Values estimated by a neural network for real and hypothetical materials:

## K<sub>3</sub>VSe<sub>4</sub> (space group I-43m)
ML-r²SCAN+rVV10 shifted to the HSE06 gap results
refractive index at 589 nm: 2.85